Estimated by a model fitted to DFT

Calculations on the TiW (111) [bcc (111)]/YSi (001) interface with ML-estimated r2SCAN+rVV10 yield a work of separation of 3 J/m².
With ML-estimated r2SCAN+rVV10, we obtain for Fm-3m PmPo(100) on Fm-3m KBr(100) (remark: this method failed a lab check: work of separation) a work of separation of 0.6 J/m².
With ML-estimated r2SCAN+rVV10, we obtain for the IrGe (001)/AgInSe2 (101) interface (remark: this method failed a lab check: work of separation) a work of separation of 1.3 J/m².
With ML-estimated r2SCAN+rVV10, we obtain for the Ti3AlN (110)/CuFeO2 (01-12) interface (remark: this method failed a lab check: work of separation) a work of separation of 3 J/m².
Calculations on the Pd7Se2 (001)/Ga2AsP (100) [zincblende (110)] interface with ML-estimated r2SCAN+rVV10 (remark: this method failed a lab check: work of separation) yield a work of separation of 1.7 J/m².
With ML-estimated r2SCAN+rVV10, we obtain for the LaRh (001)/ScAlN2 (100) [wurtzite (11-20)] interface (remark: this method failed a lab check: work of separation) a work of separation of 1.9 J/m².
With ML-estimated r2SCAN+rVV10, we obtain for the CaWO4 (112)/GeS (100) interface a work of separation of 0.3 J/m².
Calculations on the LuMg (110)/Ta3N5 (001) interface with ML-estimated r2SCAN+rVV10 (remark: this method failed a lab check: work of separation) yield a work of separation of 3.1 J/m².
With ML-estimated r2SCAN+rVV10, we obtain for I4/mcm CsN3(100) on Cmcm AgCuS(001) a work of separation of 0.4 J/m².
With ML-estimated r2SCAN+rVV10, we obtain for P63/mmc Re(0001) on P6/mmm LaGa2(10-11) a work of separation of 3.1 J/m².
Calculations on the Ti5Si3 (0001)/Ru7B3 (0001) interface with ML-estimated r2SCAN+rVV10 yield a work of separation of 5.3 J/m².
With ML-estimated r2SCAN+rVV10, we obtain for the Dy (10-10)/SrSn2As2 (0001) interface a work of separation of 1.9 J/m².